Machine-learning estimates, not calculations

ML-predicted r2SCAN+rVV10 run on PdF4(100)/PbF2(111) interface finished: work of separation = 1.44 J/m²